Compound & Symmetry & Theory & Result \\
\hline
C12H12BrPTe & P-1 & ML-r²SCAN+rVV10 shifted to the HSE06 gap & long-wavelength refractive index 1.95 \\
CsCdInTe$_{3}$ & Cmcm, no. 63 & ML-r2SCAN meta-GGA & energy spacing of the two uppermost valence bands 0.011 eV \\